Approximate values from a learned model for known or invented materials:

Fe4MnBa (Pmma, no. 51) was studied in ML-r²SCAN, where its Pugh ratio (K/G) equals 2.0.
Within ML-r²SCAN, NaNb3O8 (P21/c) is found to have a Pugh ratio (K/G) of 1.9.
ErLa5Se6 (C2/m, no. 12) was studied in ML-r²SCAN+rVV10, where its Pugh ratio (K/G) equals 2.3.
CoY3Se3Si2 (P-62m, no. 189) was studied in ML-r²SCAN, where its Pugh ratio (K/G) equals 1.6.
Al5Zn3La2 (Ibam, no. 72) was studied in ML-r²SCAN, where its Pugh ratio (K/G) equals 1.5.
samarium oxide (Sm2O3) (Ia-3, no. 206) was studied in ML-r²SCAN, where its Pugh ratio (K/G) equals 2.5.
Ti2Sr3O6 (Immm, no. 71) was studied in ML-r²SCAN+U, where its Pugh ratio (K/G) equals 1.8.
NbZr3N2 (Cmcm, no. 63) was studied in ML-r²SCAN, where its Pugh ratio (K/G) equals 1.8.
Within ML-r²SCAN+U, MnNi3Mg3O8 (R-3m, no. 166) is found to have a Pugh ratio (K/G) of 1.6.
Within ML-r²SCAN, SnIr3Mg2 (P-3m1, no. 164) is found to have a Pugh ratio (K/G) of 1.9.
Ga6LaCa5 (Immm, no. 71) was studied in ML-r²SCAN, where its Pugh ratio (K/G) equals 1.6.
Ga3SrBa3 (P63/mmc, no. 194) was studied in ML-r²SCAN, where its Pugh ratio (K/G) equals 1.9.
Within ML-r²SCAN, MgHfCu2 (P4/mmm) is found to have a Pugh ratio (K/G) of 2.1.
AgPbO2 (P2/m) was studied in ML-r²SCAN, where its Pugh ratio (K/G) equals 3.9.
PtCo2Ga4MnNa (R-3m, no. 166) was studied in ML-r²SCAN, where its Pugh ratio (K/G) equals 1.9.
Sn2Sr6Ge (P-62m, no. 189) was studied in ML-r²SCAN, where its Pugh ratio (K/G) equals 1.5.